{"formula": "V₅ZrC₆", "sg": "C2/m", "xc": "ML-r²SCAN", "remark": "without LO-TO splitting", "top optical phonon [cm⁻¹]": 748}
{"formula": "InZr₂P₃O₁₂", "sg": "R-3c", "xc": "ML-r²SCAN", "mean lattice thermal conductivity with one isotope of each element at 300 K by the Boltzmann equation in r2SCAN [W/(m K)]": 1.01}
{"formula": "InSr₃N₃", "sg": "R-3", "case": "(10-11) slab, from the bulk band edges", "xc": "ML-r²SCAN", "ionization potential [eV]": 2.69}
{"formula": "HfCu₂Te₂Se", "sg": "C2/m", "case": "Nb_{Hf}", "xc": "ML-r2SCAN with HSE06 band edges", "remark": "further charges may be stable", "transition level above valence band (+1/0) [eV]": 0.22}
{"formula": "TbCaSi₂", "sg": "Pmmn", "case": "(211) slab", "xc": "ML-r²SCAN", "surface energy [J/m²]": 0.97}
{"formula": "SiVO₄", "sg": "P2/c", "xc": "ML-r2SCAN+U and HSE06", "static permittivity": 15.6}
{"formula": "MgSi6Ni10", "sg": "P4/mmm", "xc": "ML-r²SCAN", "plasma frequency [eV]": 3.74}
{"formula": "NiSi₂(110)/1L-PdS₂ junction", "xc": "ML-r2SCAN+rVV10", "unrelaxed work of separation [J/m²]": 0.71}
{"formula": "Nb", "sg": "Im-3m", "case": "dilute Ru solute", "xc": "ML-r²SCAN", "heat of solution from its element [eV]": -1.14}
{"formula": "Co₃YO₆", "sg": "Pnma", "case": "(102) slab", "xc": "ML-RPBE", "adsorption energy of CH3 by RPBE [eV]": -0.05}
{"formula": "AlP/GaP₀.₇₅As₀.₂₅ heterostructure, strained to InAs₀.₂₅P₀.₇₅ (001)", "xc": "ML-HSE06+SOC", "remark": "this method failed a lab check", "hole barrier from the first layer into the second [eV]": -0.61}
{"formula": "bilayer V₃SBr₇", "xc": "ML-r2SCAN+rVV10", "remark": "this method failed a lab check", "work of separation [J/m²]": 0.224}
{"formula": "CuFeSe₂ (copper iron selenide)", "sg": "Cm", "case": "(110) slab", "xc": "ML-r²SCAN", "surface energy [J/m²]": 0.38}
{"formula": "Al₃Ir₅Mn₄", "sg": "R3", "case": "(10-11) slab", "xc": "ML-r²SCAN", "surface energy [J/m²]": 2.15}
{"formula": "Mg8Al4Os3O", "sg": "P-3m1", "xc": "ML-r²SCAN", "energy of formation [eV per atom]": -0.43}
{"formula": "CaAs", "sg": "Pbca", "case": "As–Ca exchange defect, charge: 0", "xc": "ML-r²SCAN", "energy to exchange two nearby atoms [eV]": 4.75}
{"formula": "EuSi (europium monosilicide)", "sg": "Cmcm", "xc": "ML-r²SCAN", "shear modulus [GPa]": 39.3}
{"formula": "Ti₂HfO₂", "sg": "Immm", "case": "(010) slab", "xc": "ML-r2SCAN+rVV10", "work function [eV]": 3.41}
{"formula": "Sc4NiRh2Pt", "sg": "R-3m", "xc": "ML-r²SCAN", "energy of formation [eV per atom]": -0.96}
{"formula": "Al₂SiO₅", "sg": "P-1", "case": "Ti_{Al}", "xc": "ML-HSE06", "remark": "further charges may be stable", "transition level above valence band (0/-1) [eV]": 6.10}
{"formula": "Zr₄SrO₉", "sg": "Pmmn", "case": "Hᵢ", "xc": "an ML model of the study of a defect (r2SCAN, against HSE06's band edges, with one trapped carrier's self-interaction removed)", "remark": "further charges may be stable", "defect's formation energy in mid-gap, under the growth that favours it [eV]": 0.54}
{"formula": "Ga₀.₉₃₇₅Al₀.₀₆₂₅As/Ga₀.₇₅Al₀.₂₅As heterostructure, strained to GaP (001)", "xc": "ML-HSE06+SOC", "remark": "this method failed a lab check", "hole barrier from the first layer into the second [eV]": 0.12}
{"formula": "SnNi₃Sb", "sg": "P-6m2", "case": "(10-11) slab", "xc": "ML-r²SCAN", "work function [eV]": 4.53}
{"formula": "Ga₇La₂Ge", "sg": "P-4m2", "xc": "ML-r²SCAN", "plasma frequency [eV]": 4.69}